Surrogate-model predictions

crystal & case & method & activation energy for migration [eV] \\
\hline
HfO2 & W(i)(0), polar orthorhombic & ML-estimated HSE06 & 2.24 \\